Surrogate-model predictions

| Formula | Case | Method | Remark | Transition level above valence band (+1/0) [eV] |
|---|---|---|---|---|
| alpha-germanium | complex of an interstitial manganese atom and substitutional tin | ML-estimated HSE06 | shallow levels aren't counted | 0.64 |